ML estimates for materials that may not exist

Within ML-r2SCAN, a CuNi2Co4FeB4(30-1) slab [Pm, no. 6] is found to have a surface energy per unit area of 2.62 J/m2.

a-SiO2–B2O3–P2O5–TiO2 (67.4 mol% SiO2, 8.1 mol% B2O3, 8.1 mol% P2O5, 16.3 mol% TiO2) was studied in ML-r2SCAN (remark: a learned potential made the glass), where its static dielectric constant ε0 equals 4.79.

Zn2CaS3 [Cmc21, no. 36] was studied in ML-HSE06 with spin-orbit coupling where it matters, averaged at 300 K, over all directions, where its direction-averaged hole mass from HSE06 equals 1.43 m0.

Within ML-r²SCAN+rVV10, C4H4CdN10 [Pbcn, no. 60] is found to have an effective mass (holes) of 4.7 m0.